Learned estimates of DFT results.

ML-r2SCAN+rVV10 with HSE06 band edges predicts that a zircon-type TaBO4(100)/trigonal HfS2(0001) stack has a ΔEv (TaBO4 relative to HfS2) of -2.3 eV.
ML-r2SCAN+rVV10 with HSE06 band edges predicts that a cubic Y2O3(110)/monoclinic Ba3As14(011) stack has a ΔEv (Y2O3 relative to Ba3As14) of -1.9 eV.
ML-r2SCAN+rVV10 with HSE06 band edges gives a monoclinic La2Si2O7(001)/tetragonal BaTiO3(100) stack, fit 2 a ΔEv (La2Si2O7 relative to BaTiO3) of -0.5 eV.
ML-r2SCAN+rVV10 with HSE06 band edges gives an orthorhombic GdAlO3(100)/cubic ZnGa2O4(110) stack (remark: 4f levels left out) a ΔEv (GdAlO3 relative to ZnGa2O4) of -0.2 eV.
ML-r2SCAN+rVV10 with HSE06 band edges predicts that F-43m AlSb(110) on P42/mnm MgSb2O6(001) has a ΔEv (AlSb relative to MgSb2O6) of 2.6 eV.
ML-r2SCAN+rVV10 with HSE06 band edges predicts that a cubic C(110)/CdSb-type ZnAs(100) stack has a ΔEv (C relative to ZnAs) of -0.9 eV.
ML-r2SCAN+rVV10 with HSE06 band edges gives a trigonal La2O2S(01-11)/cubic Ba2MgWO6(100) stack a ΔEv (La2O2S relative to Ba2MgWO6) of 1.2 eV.
ML-r2SCAN+rVV10 with HSE06 band edges gives Immm K2PtS2(011) on Pnnm FeP2(010) a ΔEv (K2PtS2 relative to FeP2) of 0.5 eV.
ML-r2SCAN+rVV10 with HSE06 band edges predicts that a cubic LiCl(100)/cubic Mg2Ge(110) stack has a ΔEv (LiCl relative to Mg2Ge) of -5.0 eV.
ML-r2SCAN+rVV10 with HSE06 band edges predicts that a rhombohedral KLaO2(0001)/trigonal SrGeTeO6(11-20) stack, fit 2 has a ΔEv (KLaO2 relative to SrGeTeO6) of 3.5 eV.
ML-r2SCAN+rVV10 with HSE06 band edges predicts that a tetragonal SmSF(001)/cubic ZrO2(111) stack (remark: 4f levels left out) has a ΔEv (SmSF relative to ZrO2) of 1.3 eV.
ML-r2SCAN+rVV10 with HSE06 band edges predicts that a γ-Li3PO4(101)/orthorhombic K2PtS2(011) stack has a ΔEv (Li3PO4 relative to K2PtS2) of -3.5 eV.
ML-r2SCAN+rVV10 with HSE06 band edges gives a cubic CsPbCl3(100)/tetragonal MgF2(100) stack a ΔEv (CsPbCl3 relative to MgF2) of 5.5 eV.
ML-r2SCAN+rVV10 with HSE06 band edges predicts that a zinc-blende AlSb(110)/cubic Ge(110) stack, fit 2 has a ΔEv (AlSb relative to Ge) of -0.7 eV.
ML-r2SCAN+rVV10 with HSE06 band edges gives a cubic La2Hf2O7(110)/monoclinic Ba2Bi2O5(100) stack a ΔEv (La2Hf2O7 relative to Ba2Bi2O5) of -0.9 eV.
ML-r2SCAN+rVV10 with HSE06 band edges predicts that a rhombohedral NiBr2(0001)/tetragonal Ba2SnO4(001) stack has a ΔEv (NiBr2 relative to Ba2SnO4) of -1.4 eV.
ML-r2SCAN+rVV10 with HSE06 band edges predicts that an orthorhombic CoAsS(010)/cubic AlAs(110) stack has a ΔEv (CoAsS relative to AlAs) of -0.2 eV.
ML-r2SCAN+rVV10 with HSE06 band edges gives Ibam Ba2ZnAs2(110) on F-43m SiC(110) a ΔEv (Ba2ZnAs2 relative to SiC) of 1.5 eV.
ML-r2SCAN+rVV10 with HSE06 band edges gives Amm2 KNbO3(010) on Fd-3m MgSc2S4(110) a ΔEv (KNbO3 relative to MgSc2S4) of -1.7 eV.
ML-r2SCAN+rVV10 with HSE06 band edges gives a cubic NaCl(110)/hexagonal MoSe2(0001) stack a ΔEv (NaCl relative to MoSe2) of -2.3 eV.
ML-r2SCAN+rVV10 with HSE06 band edges predicts that a tetragonal AgYTe2(001)/orthorhombic AlGaN2(100) [wurtzite (11-20)] stack has a ΔEv (AgYTe2 relative to AlGaN2) of 1.8 eV.
ML-r2SCAN+rVV10 with HSE06 band edges predicts that an orthorhombic Ag2SO4(011)/rhombohedral RbTmS2(10-14) stack (remark: 4f levels left out) has a ΔEv (Ag2SO4 relative to RbTmS2) of -1.1 eV.
ML-r2SCAN+rVV10 with HSE06 band edges predicts that a cubic CeO2(110)/monoclinic HfO2(11-1) stack has a ΔEv (CeO2 relative to HfO2) of -0.3 eV.
ML-r2SCAN+rVV10 with HSE06 band edges gives a c-BN(110)/rhombohedral RbYS2(10-14) stack a ΔEv (BN relative to RbYS2) of -1.4 eV.
ML-r2SCAN+rVV10 with HSE06 band edges predicts that a c-BN(110)/cubic GaAs(100) stack, fit 2 has a ΔEv (BN relative to GaAs) of -3.0 eV.
ML-r2SCAN+rVV10 with HSE06 band edges predicts that a monoclinic As2Te3(001)/Ge2CN4(100) (Aea2) stack has a ΔEv (As2Te3 relative to Ge2CN4) of 1.8 eV.
ML-r2SCAN+rVV10 with HSE06 band edges gives P63/mmc MoSe2(0001) on 6H SiC(0001)B a ΔEv (MoSe2 relative to SiC) of 0.2 eV.
ML-r2SCAN+rVV10 with HSE06 band edges predicts that a trigonal GeO2(10-10)/monoclinic MnPS3(001) stack has a ΔEv (GeO2 relative to MnPS3) of -3.0 eV.
ML-r2SCAN+rVV10 with HSE06 band edges predicts that P21/c Ca3WO6(001) on F-43m InP(110) has a ΔEv (Ca3WO6 relative to InP) of -2.6 eV.
ML-r2SCAN+rVV10 with HSE06 band edges predicts that Fm-3m Ba2MgWO6(100) on Fd-3m Ge(100) has a ΔEv (Ba2MgWO6 relative to Ge) of -3.5 eV.
ML-r2SCAN+rVV10 with HSE06 band edges gives a cubic C(110)/rhombohedral RbDyO2(10-14) stack, fit 4 (remark: 4f levels left out) a ΔEv (C relative to RbDyO2) of 0.7 eV.
ML-r2SCAN+rVV10 with HSE06 band edges predicts that a monoclinic BiVO4(010)/trigonal Pr2O2Se(01-11) stack (remark: 4f levels left out) has a ΔEv (BiVO4 relative to Pr2O2Se) of -1.8 eV.